Within ML-r2SCAN, LaRh₆SiGa₃ (P6̄m2, #187) is found to have a longitudinal sound velocity vL of 5.39 km/s.

Within ML-r²SCAN+rVV10, InRbP₂S₇ (C2, #5) is found to have a longitudinal sound velocity vL of 3.52 km/s.

HgBr (I4/mmm) was studied in ML-r²SCAN+rVV10, where its longitudinal sound velocity vL equals 2.23 km/s.

LiWO₆P (P2₁/c, #14) was studied in ML-r2SCAN, where its longitudinal sound velocity vL equals 4.72 km/s.

TeVO₄ (Cm, #8) was studied in ML-r²SCAN+U, where its longitudinal sound velocity vL equals 4.48 km/s.

Au₂CuPt (P4mm, #99) was studied in ML-r2SCAN, where its longitudinal sound velocity vL equals 3.60 km/s.

Within ML-r2SCAN, ordered Ba₀.₂₅Sr₀.₇₅Br₂ (Pm, #6) is found to have a longitudinal sound velocity vL of 3.11 km/s.

Within ML-r2SCAN, Sr₂Au₄Na (R3̄m, #166) is found to have a longitudinal sound velocity vL of 2.61 km/s.